These calculated values have been blurred a little, so none is exact

## m-HfO2, nitrogen–vacancy complex (N(O)–v(O))
approximate HSE06 hybrid DFT results
acceptor ionization energy (0/−): 3.82 eV

## wurtzite GaN, carbon–cadmium complex (C(N)–Cd(Ga))
approximate HSE06 hybrid DFT results
(−/2−) CTL above the VBM: 2.35 eV